These calculated values have been blurred a little, so none is exact.

Result for Cl as an interstitial at the interface of Ge on Si(110) (0.8×10¹⁴ per cm²) (remark: another sort of site lies lower), approximate r2SCAN level, segregation energy (from the interior of Si): about -0.2 eV.
Here the segregation energy (from the interior of Si0.5Ge0.5) for the Si0.5Ge0.5/Si(111) heterostructure with an interfacial Ge or Si atom replaced by C (areal density 1.95 × 10¹⁴ cm⁻²) (remark: the alloy is an ordered stand-in) is given by approximate r2SCAN as -0.1 eV.
Method: approximate r²SCAN+rVV10 with HSE06 band edges; property: hole barrier from the lower sheet into the upper; structure: PbI2 on arsenene (remark: this method failed a lab check: barrier for holes); value: about 1.07 eV.
We consider P in place of Ge at the interface of GaAs on Ge(001) (0.78×10¹⁴ per cm²), for which the approximate r2SCAN segregation energy (from the interior of Ge) is about -0.22 eV.
The value we adopt for the approximate HSE06 binding energy (positive if they attract) (between neutral defects) of P on Si's site next to interstitial H in HfSiO4 (I41/amd) is 3.68 eV.
For PdCoO2(01-12)/InGaAs2(100) [zincblende (110)] (remark: this method failed a lab check: work of separation), we find the approximate r²SCAN+rVV10 work of separation to be about 1.19 J/m².
The approximate HSE06 value of the segregation energy (from the interior of GaN) for Cl_i at the AlN/GaN(0001) heterointerface (areal density 2.85 × 10¹⁴ cm⁻²) is about -0.18 eV.
Turning to the Ti_In–C_O center in c-In2O3 (remark: the host may rearrange around C_O–Ti_In(+5); C_O–Ti_In(+5) may not be converged), the approximate HSE06 transition level above valence band (+5/+2) amounts to about 2.22 eV.
The approximate HSE06 number for the binding energy (positive if they attract) (between neutral defects) of the Zr_La–F_O center in hexagonal La2O3 (remark: a level of F_O(0) may be missing; a level of Zr_La(0) may be missing) is 0.7 eV.
The predicted transition level above valence band (0/-1) for Hf on Al's site next to Hf on Al's site in wurtzite AlN (P63mc), using approximate HSE06, is about 3.99 eV.
